Surrogate-model predictions for possibly hypothetical materials (not calculations):

- InBaAs$_4$ (Cmcm): ML-r2SCAN+rVV10 plasma energy 3.42 eV
- DyKS$_2$ (R-3m), point defect N$_\text{S}$: ML-HSE06 hybrid DFT (remark: further charges may be stable; 4f levels left out) (0/-1) thermodynamic transition level above the valence band edge 0.84 eV